These calculated values have been blurred a little, so none is exact

approximate HSE run on HfZrO4 (Pc), Al on Zr's site next to interstitial H, an ordered alloy finished: (+1/0) thermodynamic transition level above the valence band edge = 0.72 eV
approximate HSE run on monoclinic hafnium oxide, nearest-neighbor O_i–O_i pair (remark: O_i–O_i(0) is lower with its parts further apart) finished: (+1/0) thermodynamic transition level above the valence band edge = 0.57 eV
approximate HSE run on 4H-silicon carbide (P63mc, #186), point defect V_C finished: (-1/-2) thermodynamic transition level above the valence band edge = 2.58 eV
approximate HSE run on ZrSiO4 (I41/amd), La on Zr's site finished: (+1/0) thermodynamic transition level above the valence band edge = -0.23 eV